Machine-learning estimates, not calculations

surrogate r2SCAN run on BAs (F-43m), +4 state of mobile interstitial Zr, zinc-blende finished: diffusion barrier = 2.68 eV
ML-HSE06 run on 2H-MoS2 (P63/mmc), nearest-neighbor pair of a Fe_i interstitial and an aluminum atom occupying a molybdenum site (remark: shallow levels aren't counted) finished: transition level for 0/-1 relative to the VBM = 0.14 eV